Pnma Ni2Ge(001) on P63/mmc MoTe2(0001) by ML-r2SCAN+rVV10 (remark: this method failed a lab check) -> work of separation per unit area 1.11 J/m²
RbCuCdTiSe3S (P1, #1) by ML-r²SCAN -> predicted E_gap 1.69 eV
HfFeN2 (Cc, #9) by ML-r²SCAN -> enthalpy of formation -1.04 eV atom⁻¹
Fd-3m ZrMo2(110) on P-3m1 La2O3(01-11) by ML-r2SCAN+rVV10 with HSE06 band edges (remark: this method failed a lab check) -> Schottky barrier to the conduction band 1.31 eV
tetragonal MoO2(100) contact to MoSe2(0001) by ML-r2SCAN+rVV10 with HSE06 band edges (remark: this method failed a lab check) -> Schottky barrier to the conduction band 1.35 eV
Rb3La2BiSe6 (C2/m, #12), temperature: 300 by ML-r2SCAN+rVV10 -> average lattice thermal conductivity κL at 300 K without isotope scattering (Boltzmann transport equation, r2SCAN) 1.38 W/mK
monolayer BiOBr on 1T-TaSe2 by ML-r2SCAN+rVV10 -> unrelaxed separation energy per unit area 0.23 J/m²
SrGa4Ag3Se7 (P-1) by ML-r2SCAN+rVV10 -> bulk modulus B0 41.2 GPa
HfTaVO6 (P4_2nm, #102), (110) surface plane by ML-r2SCAN+U -> surface energy γ 1.15 J/m²
Ba2MgY2S6 (C2/m, #12), (110) surface plane, from the bulk band edges by ML-HSE -> IP 5.55 eV
BeGa2GeP4 (I-42m), (102) surface by ML-r²SCAN -> IP 5.58 eV
BaSrTi2O6 (P4/mmm) by ML-r2SCANh (remark: without LO-TO splitting) -> highest optical phonon frequency at Γ 721 1/cm
CuPd3O8 (C2/m) by ML-r2SCAN+rVV10 -> predicted E_gap 0.00 eV
amorphous Y0.8Dy0.2O1.5 on monolayer WSe2 by ML-r2SCAN with hybrid band edges (remark: a learned potential made the glass; this method failed a lab check; 4f levels left out) -> conduction-edge offset (Y0.8Dy0.2O1.5 relative to WSe2) 2.67 eV
amorphous Al78Hf16Zr6 oxide by ML-r2SCAN with HSE06's shift (remark: a learned potential made the glass; this method failed a lab check) -> predicted optical band gap Eg from the Tauc plot 5.77 eV
amorphous Ga–Zr–As–Te (18 at.% Ga, 17 at.% Zr, 48 at.% As and 17 at.% Te) by ML-r2SCAN+rVV10 (remark: a learned potential made the glass) -> formation energy per atom -0.35 eV atom⁻¹
YMg2Cu9 (P6_3/mmc, #194), (10-12) surface plane by ML-r²SCAN -> surface energy γ 1.49 J/m²
Zn4P6N12S (I-43m, #217), N_S + S_N antisite pair, charge: 0 by ML-r²SCAN -> E_f (close antisite pair) 5.02 eV
Ba2Sc8CoNiSe2N5 (I4/mmm, #139) by ML-r²SCAN -> predicted E_gap 0.00 eV
NaCl(100) deposited on Si(100), lattice match 3 by ML-r2SCAN+rVV10 with HSE06 band edges -> VBM of NaCl relative to Si -3.76 eV
BaCu2Sn2 (C2/m, #12), (201) surface plane by ML-RPBE -> C adsorption energy (RPBE) 3.76 eV
monolayer ZrS2 on TiN(100) by ML-r2SCAN+rVV10 -> unrelaxed separation energy per unit area 1.13 J/m²
Cr4Rh5 (Pm-3m, #221) by ML-r²SCAN -> plasma frequency ωp 4.59 eV
Cu(111)–YF3(001) (β-YF3 structure) interface by ML-r2SCAN+rVV10 (remark: this method failed a lab check) -> interface separation energy 0.59 J/m²
Ti11SiO24 (C2, #5) by ML-HSE -> predicted E_gap 3.64 eV
MgTe(11-20)/Fe2B(001) interface by ML-r2SCAN+rVV10 (remark: this method failed a lab check) -> work of separation per unit area 1.53 J/m²
amorphous Si0.56Al0.36Sr0.08Ox by ML-r2SCAN+rVV10 (remark: a learned potential made the glass) -> mass density 2.64 g/cc
amorphous Sc96Nb4 oxide by ML-r²SCAN (remark: a learned potential made the glass) -> static dielectric constant ε0 20.9
AuNiGe2 (Cmcm, #63), neutral missing Au atom, in the gold-rich limit by ML-r²SCAN -> defect formation energy 0.49 eV
Cu2GeSeS2 (Cmc2_1, #36) by ML-r²SCAN -> low-frequency dielectric constant 13.3
V3Sn on c-BN(110) by ML-r2SCAN with HSE06 band edges (remark: this method failed a lab check) -> Schottky barrier to the conduction band 3.09 eV
Nb14WCo (R-3m, #166) by ML-r²SCAN -> predicted E_gap 0.00 eV